Ce3Y2Si5 in C2/m
functional: ML-r2SCAN
estimated band gap: 0.00 eV

C14H18O3 in P1
functional: ML-r2SCAN, averaged at 300 K, over all directions
average hole effective mass: 11.3 m_e

Na2NO3F in R-3, (21-31) surface plane
functional: ML-r2SCAN
specific surface energy: 0.25 J/m^2

amorphous Zr69W17Ta14
functional: ML-r2SCAN
remark: a learned potential made the glass
density (d): 9.34 g cm⁻³

Nb5Pt3O in P6_3/mcm, (10-11) surface plane
functional: ML-r2SCAN
electron work function: 4.12 eV

Mg2Fe5CuIn2 in P4/mbm, (100) surface plane
functional: ML-RPBE
adsorption energy of atomic carbon at the GGA-RPBE level: 1.94 eV

RaBa(O2)2 in P2_1/m
functional: ML-r2SCAN+rVV10
estimated band gap: 3.09 eV

Fe4GeSe3 in Pm, (100) surface plane
functional: ML-r2SCAN
DFT-r2SCAN HCOO adsorption energy: -0.90 eV

Zr4Ti14Ag7C10 in C2
functional: ML-r2SCAN
E_form: -0.63 eV atom⁻¹

Os(0001)–single-layer Bi2Se3 interface
functional: ML-r2SCAN+rVV10 with HSE06 band edges
remark: this method failed a lab check
Schottky barrier Φn: -0.65 eV

MnNbBi4 in P-4
functional: ML-r2SCAN
G: 15.2 GPa

Rb6Al3GaP6 in Pca21
functional: ML-r2SCAN, without spin-orbit coupling, over all directions
effective mass of electrons: 0.44 m_e

Ca3Ge4 in P6_3/m, point defect Al_Ge, at the defect's most favorable μ limit
functional: ML-r2SCAN with HSE06 band edges
remark: further charges may be stable
formation energy with the Fermi level at midgap: 0.68 eV

glassy HfYZrON (20.3 at.% Hf, 13.4 at.% Y, 6.9 at.% Zr, 29.7 at.% O and 29.7 at.% N)
functional: ML-r2SCAN
remark: a learned potential made the glass
static dielectric constant: 23.9

C11H18N4Au5SMn in P-1
functional: ML-r2SCAN+rVV10
valence-band hole effective mass: 3.2 m_e

Mo3C2Cl in P-3m1
functional: ML-PBEsol
E_form: -0.20 eV atom⁻¹

ZrSi2N4 in R-3m, point defect Zr_i
functional: ML-HSE06
remark: further charges may be stable
charge-state transition level (1+/0) referenced to the VBM: 2.65 eV

film of ScN(100) on ScRh3(111)
functional: ML-r2SCAN+rVV10
remark: this method failed a lab check
work of separation per unit area: 2.37 J/m^2

Co(0001)–single-layer GaS interface
functional: ML-r2SCAN+rVV10 with HSE06 band edges
remark: this method failed a lab check
Schottky barrier Φn: 0.64 eV

Cs2Cu3O4 in C2/m, (100) surface plane
functional: ML-r2SCAN+U
VBM depth below vacuum: 1.53 eV

Au(110)–single-layer ZrS3 interface
functional: ML-r2SCAN+rVV10 with HSE06 band edges
remark: this method failed a lab check
Schottky barrier Φn: 0.11 eV

Ba2Ir3 in P-3m1
functional: ML-r2SCAN
G: 13.3 GPa

(Al,Y)Ox-inserted amorphous SiO2/HfO2 at a cation dose of 10.9×10¹⁴ cm⁻² (50% Al, 50% Y)
functional: ML-r2SCAN
remark: a learned potential made the glass; this method failed a lab check; the HfO2 is largely crystalline
Vt shift: -0.171 V

bilayer HgBi2Se4
functional: ML-r2SCAN+rVV10
remark: this method failed a lab check
separation energy per unit area: 0.365 J/m^2

In2Ho3Te6 in C2/m
functional: ML-r2SCAN
G: 19.7 GPa

Sr3SiAl4 in Pmmn, (110) surface plane
functional: ML-r2SCAN
electron work function: 2.54 eV

V3Pt on AlGaAs2(001)
functional: ML-r2SCAN
interfacial energy: 1.03 J/m^2

InC3 in P-3m1
functional: ML-r2SCAN+rVV10, quasi-harmonic to first order
αV/3 at 300 K (r2SCAN): 12.0 ppm/K

glassy HfScON (20.6 at.% Hf, 16.9 at.% Sc, 54.4 at.% O and 8.1 at.% N)
functional: ML-r2SCAN with HSE06's shift
remark: a learned potential made the glass; this method failed a lab check
estimated Tauc-plot optical bandgap: 4.13 eV

InxGa1−xP (x = 0.8125)–Al0.4375Ga0.5625As0.5Sb0.5 heterointerface, coherently strained to (001)-oriented GaSb
functional: ML-HSE06 + SOC
remark: this method failed a lab check
Ec(Al0.4375Ga0.5625As0.5Sb0.5) - Ec(In0.8125Ga0.1875P): 0.45 eV

In2AsP(001) with a RhAs overlayer
functional: ML-r2SCAN
interfacial energy: 0.72 J/m^2

Li3Nb3Sn2S2O2F14 in P4
functional: ML-r2SCANh
optical dielectric constant: 3.15